# Estimates from a network trained on simulations for known or invented materials

ML-r2SCAN+rVV10 gives Y3BiS6 in Cmc21 an estimated least direct gap with spin-orbit coupling of 1.5 eV.
ML-r2SCAN predicts that K₃Lu₂AgSb₆O₂₄ in P3̄1c has an estimated least direct gap with spin-orbit coupling of 1.1 eV.
ML-HSE06 predicts that Rb₂TlYF₆ in R3̄ has an estimated least direct gap with spin-orbit coupling of 5.8 eV.
ML-HSE06 predicts that LaBiV₂O₈ in I4̄m2 has an estimated least direct gap with spin-orbit coupling of 4.1 eV.